{"formula": "Ba4Ce3O10", "sg": "I4/mmm", "case": "neutral Ce vacancy, Ce-rich", "xc": "ML-r2SCAN", "formation energy E_f [eV]": 14.28}
{"formula": "cobalt palladium oxide (Co₅Pd₂O₁₂)", "sg": "No. 12", "case": "neutral O monovacancy, at the O-rich extreme", "xc": "ML-r2SCAN", "formation energy E_f [eV]": 1.80}
{"formula": "intermetallic Al₂In₃Ag₂Pd₄", "sg": "No. 71", "case": "neutral Pd monovacancy, at the Pd-rich extreme", "xc": "ML-r2SCAN", "formation energy E_f [eV]": 1.29}
{"formula": "potassium scandium selenide (K₄Sc₁₄Se₂₁)", "sg": "No. 12", "case": "neutral K monovacancy, at the K-rich extreme", "xc": "ML-r²SCAN+rVV10", "formation energy E_f [eV]": 1.09}
{"formula": "Zr2VN2", "sg": "C2/m", "case": "neutral N vacancy, N-rich", "xc": "ML-r2SCAN", "formation energy E_f [eV]": 3.84}
{"formula": "FeAl3O6", "sg": "P63", "case": "neutral O vacancy, O-rich", "xc": "ML-r2SCAN", "formation energy E_f [eV]": 4.90}
{"formula": "intermetallic Sc₅CoCu₄", "sg": "No. 123", "case": "neutral Sc monovacancy, at the Sc-rich extreme", "xc": "ML-r2SCAN", "formation energy E_f [eV]": 2.16}
{"formula": "O4 Pb1 Se1", "sg": "No. 15", "case": "neutral O monovacancy, at the O-rich extreme", "xc": "ML-r²SCAN+rVV10", "formation energy E_f [eV]": 1.14}